compound  method  interface energy [J/m²]
Ti5Ge3 on InP(110)  ML-DFT-r2SCAN  0.20
ScCu on Cd2SeTe(001)  ML-DFT-r2SCAN  -1.02
c-BN(001) covered by Zr5Ge3  ML-DFT-r2SCAN  3.32
HfPd3 on GaN(10-10)  ML-DFT-r2SCAN  1.50
VB2 on GaSb(001)  ML-DFT-r2SCAN  1.76
ZnSe(110) covered by YAu  ML-DFT-r2SCAN  -1.07
Si(110) covered by PtGa2, with Ge segregation  ML-DFT-r2SCAN  0.76
Ta5Si3 on InAs(110)  ML-DFT-r2SCAN  1.38
InP3 on ZnO(0001)  ML-DFT-r2SCAN  0.78
ZnO(0001) covered by Ta5B6  ML-DFT-r2SCAN  -0.48
Ga2AsP(001) covered by Mo3P  ML-DFT-r2SCAN  1.11
CdTe(110) covered by Pt3Pb  ML-DFT-r2SCAN  0.24
IrGa on N-terminated diamond(110)  ML-DFT-r2SCAN  4.85
AlGaN2(000-1) covered by Mo3Si  ML-DFT-r2SCAN  1.69
Cd2SeTe(001) covered by HfPt3  ML-DFT-r2SCAN  1.23
β-Ga2O3(-201) covered by TiSi2  ML-DFT-r2SCAN  -1.59
ZnTe(110) covered by YB12  ML-DFT-r2SCAN  1.72
β-Ga2O3(100) covered by Ir2Si  ML-DFT-r2SCAN  1.25
ZnTe(001) covered by YIn3  ML-DFT-r2SCAN  -0.12
Co2Si on β-Ga2O3(100)  ML-DFT-r2SCAN  1.98
β-Ga2O3(001) covered by Ho  ML-DFT-r2SCAN  -6.63
ZnO(0001) covered by Nb3Ir  ML-DFT-r2SCAN  -1.14
Zr3Au on ZnTe(110)  ML-DFT-r2SCAN  0.21